ML-r2SCAN+rVV10 predicts that cubic PdCu3 (100) deposited on tetragonal ZnGeAs2 (101) (remark: this method failed a lab check) has a work of separation of 2.02 J/m².

ML-r2SCAN+rVV10 gives cubic ErAuSn (110) deposited on rhombohedral Ge4As2Te7 (0001) (remark: this method failed a lab check) a work of separation of 0.99 J/m².

ML-r2SCAN+rVV10 gives rock-salt LiF (100) deposited on fcc Pd (100) (remark: this method failed a lab check) a work of separation of 0.62 J/m².

ML-r2SCAN+rVV10 predicts that monoclinic Pt5Se4 (001) deposited on orthorhombic Co2Si (100) (remark: this method failed a lab check) has a work of separation of 2.61 J/m².

ML-r2SCAN+rVV10 gives cubic TaC (100) deposited on orthorhombic PtSi (100) (remark: this method failed a lab check) a work of separation of 2.30 J/m².

ML-r2SCAN+rVV10 predicts that monoclinic V2O5 (001) deposited on cubic AlSb (110) (remark: this method failed a lab check) has a work of separation of 1.47 J/m².

ML-r2SCAN+rVV10 gives cubic BAs (110) deposited on orthorhombic P (010), lattice match 2 (remark: this method failed a lab check) a work of separation of 0.32 J/m².

ML-r2SCAN+rVV10 gives body-centered tetragonal In (101) deposited on cubic SrTiO3 (100) (remark: this method failed a lab check) a work of separation of 0.68 J/m².

ML-r2SCAN+rVV10 gives orthorhombic FeSe2 (101) deposited on tetragonal TiGa3 (101) (remark: this method failed a lab check) a work of separation of 1.98 J/m².

ML-r2SCAN+rVV10 gives body-centered tetragonal In (101) deposited on cubic SrS (100) (remark: this method failed a lab check) a work of separation of 0.53 J/m².

ML-r2SCAN+rVV10 predicts that cubic K2PdCl6 (110) deposited on antifluorite Rh2P (111) (remark: this method failed a lab check) has a work of separation of 1.07 J/m².

ML-r2SCAN+rVV10 gives Pnma Ni2Si(001) on C2/c Pd5B2(100) (remark: this method failed a lab check) a work of separation of 3.63 J/m².

ML-r2SCAN+rVV10 predicts that hexagonal WSe2 (0001) deposited on cubic BaSnO3 (110) (remark: this method failed a lab check) has a work of separation of 0.36 J/m².

ML-r2SCAN+rVV10 gives antiperovskite K3OI (110) deposited on tetragonal HfO2 (001) (remark: this method failed a lab check) a work of separation of 0.28 J/m².

ML-r2SCAN+rVV10 predicts that hexagonal ZnO (11-20) deposited on cubic Mg3NF3 (100) (remark: this method failed a lab check) has a work of separation of 2.26 J/m².

ML-r2SCAN+rVV10 gives rhombohedral Fe2O3 (10-11) deposited on cubic NbC (100) (remark: this method failed a lab check) a work of separation of 1.87 J/m².

ML-r2SCAN+rVV10 gives I41/amd WB(001) on I-43d Cu15Si4(100) (remark: this method failed a lab check) a work of separation of 3.33 J/m².

ML-r2SCAN+rVV10 predicts that cubic PbSe (100) deposited on cubic CdTe (110) (remark: this method failed a lab check) has a work of separation of 0.35 J/m².

ML-r2SCAN+rVV10 predicts that monoclinic As2Te3 (100) deposited on rhombohedral GaBO3 (10-11) (remark: this method failed a lab check) has a work of separation of 0.32 J/m².

ML-r2SCAN+rVV10 gives hexagonal NbN (10-12) deposited on cubic FeSi (100) (remark: this method failed a lab check) a work of separation of 4.56 J/m².

ML-r2SCAN+rVV10 predicts that tetragonal K2HgO2 (110) deposited on β-Mo2N (100) (remark: this method failed a lab check) has a work of separation of 1.84 J/m².

ML-r2SCAN+rVV10 gives orthorhombic LaGaO3 (110) deposited on orthorhombic Ag2SO4 (001) (remark: this method failed a lab check) a work of separation of 1.21 J/m².

ML-r2SCAN+rVV10 gives cubic CaF2 (111) deposited on cation-ordered rock-salt Li3NbO4 (110) (remark: this method failed a lab check) a work of separation of 0.63 J/m².

ML-r2SCAN+rVV10 gives B2 TiTc (110) deposited on orthorhombic SrCaSi (001) (remark: this method failed a lab check) a work of separation of 2.11 J/m².

ML-r2SCAN+rVV10 gives Fm-3m Pt(111) on P21/c As2Se3(010) (remark: this method failed a lab check) a work of separation of 1.60 J/m².

ML-r2SCAN+rVV10 predicts that R-3m ScAlCO(01-12) on Pm-3m Ca3BiN(110), fit 2 (remark: this method failed a lab check) has a work of separation of 1.04 J/m².

ML-r2SCAN+rVV10 gives thortveitite-type Lu2Si2O7 (110) deposited on monoclinic TaTe2 (20-1) (remark: this method failed a lab check) a work of separation of 0.37 J/m².

ML-r2SCAN+rVV10 predicts that hexagonal NbSi2 (0001) deposited on tetragonal HgCdTe2 (001) [zincblende (100)] (remark: this method failed a lab check) has a work of separation of 1.11 J/m².

ML-r2SCAN+rVV10 gives hexagonal MoSe2 (0001) deposited on tetragonal Ca3BN3 (110) (remark: this method failed a lab check) a work of separation of 0.56 J/m².

ML-r2SCAN+rVV10 gives tetragonal Ga2AsP (112) [zincblende (110)] deposited on orthorhombic SrGd2O4 (001) (remark: this method failed a lab check) a work of separation of 0.98 J/m².

ML-r2SCAN+rVV10 gives trigonal SnS2 (0001) deposited on cubic AlSb (110) (remark: this method failed a lab check) a work of separation of 0.27 J/m².

ML-r2SCAN+rVV10 gives tetragonal AgIn5Se8 (001) deposited on cubic PbTiO3 (100) (remark: this method failed a lab check) a work of separation of 0.56 J/m².